Crystal & Symmetry & Theory & Δn \\
\hline
Mg2Nb2O7 & Fd-3m & ML-HSE06 hybrid DFT & 0.000 \\
CsHSeO4 & P21/c & ML-HSE06 hybrid DFT & 0.027 \\
Ca2YAgTe4 & No. 10 & ML-HSE06 hybrid DFT & 0.080 \\
pyrochlore Sn2Nb2O7 & - & ML-HSE06 hybrid DFT & 0.000 \\
CuAsCl4 & P212121 & ML-r2SCAN and r2SCAN+rVV10 & 0.221 \\
Ga2NP & No. 122 & ML-HSE06 hybrid DFT & 0.015 \\
IrBiAs & P21/c & ML-HSE06 hybrid DFT & 0.585 \\
CdNiO3 & No. 148 & ML-HSE06 hybrid DFT & 0.351 \\